Ta$_{0.2}$Nb$_{0.8}$Br$_{5}$ has an ML-estimated band gap of approximately 2.40 eV.